## double perovskite La$_2$CuRhO$_6$
ML-HSE06 results
estimated band gap: 0.87 eV

## TiGeVO6 (space group Pna21)
ML-HSEsol results
estimated band gap: 2.70 eV